These calculated values have been blurred a little, so none is exact

According to approximate HSE06, aluminum-site silicon neighboring a missing aluminum atom (Si_Al–v_Al) in AlN (aluminum nitride) (remark: v_Al can rearrange into a lower defect) has a pairing energy ((Si_Al-v_Al)^{-1} formed from Si_Al^{+1} + v_Al^{-2}, isolated defects minus complex) of 1.18 eV.

At the approximate r2SCAN level, C_i migration in Si (silicon) (net charge 0) shows a 3D migration barrier of 0.17 eV.

At the approximate HSE06 level, titanium-site yttrium neighboring titanium-site yttrium (Y_Ti–Y_Ti) in anatase titanium dioxide shows a pairing energy ((Y_Ti-Y_Ti)^{-1} formed from Y_Ti^{-1} + Y_Ti^{0}, isolated defects minus complex) of 0.24 eV.

At the approximate HSE06 level, hafnium-site zirconium neighboring copper in an interstitial position (Zr_Hf–Cu_i) in monoclinic hafnium oxide shows a pairing energy ((Zr_Hf-Cu_i)^{+2} formed from Zr_Hf^{0} + Cu_i^{+2}, isolated defects minus complex) of -0.1 eV.

At the approximate HSE06 level, zirconium-site germanium neighboring zirconium-site titanium (Ge_Zr–Ti_Zr) in monoclinic zirconia (remark: the host may rearrange around Ge_Zr–Ti_Zr(+2)) shows a pairing energy ((Ge_Zr-Ti_Zr)^{+2} formed from Ge_Zr^{+1} + Ti_Zr^{+1}, isolated defects minus complex) of 0.14 eV.

According to approximate HSE06, tin-site gallium neighboring tin-site zinc (Ga_Sn–Zn_Sn) in rutile tin dioxide (space group P42/mnm) (remark: the host may rearrange around Ga_Sn–Zn_Sn(-1)) has a charge-state transition level (-2/-1) referenced to the VBM of 1.57 eV.

At the approximate HSE06 level, oxygen-site nitrogen neighboring a missing lanthanum atom (N_O–v_La) in rhombohedral lanthanum aluminate shows a pairing energy ((N_O-v_La)^{-3} formed from N_O^{0} + v_La^{-3}, isolated defects minus complex) of 0.3 eV.

According to approximate r2SCAN, the palladium–vacancy pair moving on the nickel sublattice in orthorhombic NiSi (nickel monosilicide) (space group Pnma) (orthorhombic) has a 3D migration barrier of 2.58 eV.

According to approximate HSE06, a vacancy of Zn next to interstitial H in InGaZnO4 (space group P2/m) (an ordered alloy) (remark: the host may rearrange around v_Zn(0)) has a pairing energy (neutral defects, isolated defects minus complex) of 3.46 eV.

At the approximate HSE06 level, oxygen-site fluorine neighboring oxygen-site fluorine (F_O–F_O) in α-beryllium oxide shows a pairing energy (p-type limit, EF = Ev, isolated defects minus complex) of -0.28 eV.

At the approximate HSE06 level, C on O's site next to In on Ga's site in beta-Ga2O3 (space group C2/m) (remark: C_O–In_Ga(+4) may not be converged) shows a pairing energy ((C_O-In_Ga)^{+4} formed from C_O^{+4} + In_Ga^{0}, isolated defects minus complex) of -0.45 eV.

At the approximate HSE06 level, Au_i migration in hexagonal BN (boron nitride) (space group P63/mmc) (hexagonal, singly positive) shows a migration barrier in the (0 0 1) plane of 0.02 eV.

According to approximate HSE06, aluminum-site silicon neighboring aluminum-site zirconium (Si_Al–Zr_Al) in α-alumina (remark: some electrons of Si_Al–Zr_Al(-3) may be the host's own; some electrons of Si_Al(-2) may be the host's own) has a pairing energy ((Si_Al-Zr_Al)^{-3} formed from Si_Al^{-2} + Zr_Al^{-1}, isolated defects minus complex) of 2 eV.

At the approximate HSE06 level, arsenic-site carbon neighboring gallium-site silicon (C_As–Si_Ga) in GaAs (gallium arsenide) shows a pairing energy (neutral defects, isolated defects minus complex) of 1.54 eV.

At the approximate HSE06 level, As on N's site next to F on N's site in wurtzite GaN (space group P63mc) shows a pairing energy (n-type limit, EF = Ec, isolated defects minus complex) of 1.41 eV.

At the approximate HSE06 level, oxygen-site nitrogen neighboring scandium-site zirconium (N_O–Zr_Sc) in cubic scandium oxide (space group Ia-3) (remark: N_O–Zr_Sc(+5) has rearranged away from the named sites; N_O–Zr_Sc(+5) may not be converged) shows a charge-state transition level (+3/+5) referenced to the VBM of 1.31 eV.